Source of all values: a machine-learned model estimating the named method's output, not calculations or measurements. Some random noise has been added.

The surrogate HSE pairing energy for neutral pair from neutral constituents (energy cost of separating the pair) for the Sc–Sn complex (Sc_{Al}–Sn_{Al}) in θ-alumina (No. 12) is 0.3 eV.
Question: For the W_i–Sc_Cd pair in cubic cadmium(II) telluride, what is the binding energy of the complex for neutral pair from neutral constituents (isolated defects minus complex) in surrogate HSE? Answer: 1.0 eV.
Here the binding energy for neutral defects (energy released on pairing) for a vacancy of S next to Ge on Mo's site in 2H-MoS2 (P63/mmc) is given by surrogate HSE as 2.2 eV.
The surrogate HSE prediction for the binding energy (neutral pair from neutral constituents, positive = bound) of a Re-on-Si substitution neighboring Al at an interstitial site in 3C-SiC is 2.2 eV.
In this work, the binding energy (positive if they attract) (between neutral defects) for a pair made of Al substituting for Mo and Ta substituting for Mo in 2H-molybdenum(IV) sulfide at the surrogate HSE level is about 0.09 eV.
The surrogate HSE value of the E_b for neutral pair from neutral constituents (positive = bound) for the C(O)-W(Ga) complex in monoclinic Ga2O3 is 1.3 eV.
With surrogate HSE, the binding energy (positive if they attract) (between neutral defects) for the Hf-Ta pair (Hf_i–Ta_Si) in hafnon (hafnium silicate) is about 0.40 eV.
The surrogate HSE number for the pair binding strength (energy by which the neutral pair lies below its separate neutral constituents) of one vanadium atom in place of a host Te atom as a nearest neighbour of an empty Mo lattice site in MoTe₂ monolayer is about 2.71 eV.
Surrogate HSE E<sub>bind</sub> for neutral pair from neutral constituents (positive = bound) for the Pt-O pair (Pt<sub>i</sub>–O<sub>N</sub>) in 2H-AlN: 1.33 eV.
Entry for N on O's site next to interstitial S in HfZrO4 (Pc, an ordered alloy): surrogate HSE association energy for neutral pair from neutral constituents (positive if bound) = 1.0 eV.
The value we adopt for the surrogate HSE binding energy (positive if they attract) (between neutral defects) of Br on Te's site next to Re on Zn's site in ZnTe (F-43m) is 0.27 eV.
